{"formula": "barium germanate", "sg": "Pnma", "case": "point defect Vac_O, in the growth limit that most favours this defect", "xc": "ML-r²SCAN with HSE06 band edges", "remark": "further charges may be stable", "energy of defect formation with the Fermi level at the gap centre [eV]": 0.4}